# Values estimated by a neural network for known or invented materials (not first-principles results)

Calculations on La4FeB2Sb2S13 (Pbcm) with ML-r2SCAN+rVV10 yield an electron effective mass of 4.7 m_e.
Calculations on Yb2Pt2O7 (Fd-3m) with ML-r²SCAN yield a hole mass of 3.8 m_e.
Calculations on the Pb(001)/Ca-terminated CaTiO3(010) interface with ML-r2SCAN+rVV10 with HSE06 band edges yield an electron barrier of 1.30 eV.
Calculations on CaRhF5 (C2/c) with ML-r²SCAN yield a hole mass of 5.2 m_e.
Calculations on the (110) surface of Ni2GaFe (P4/mmm) with ML-r²SCAN yield an adsorption energy of H by r2SCAN of -0.69 eV.
With ML-r²SCAN, we obtain for NaInS2(111) (Pca21) an ionization potential of 5.39 eV.
With ML-r²SCAN, we obtain for Y4Co3Ni (Cc) a formation energy of -0.12 eV/atom.
Calculations on ZrS3 monolayer contacted by Ag(110) with ML-r2SCAN+rVV10 yield a unrelaxed work of separation of 0.76 J/m².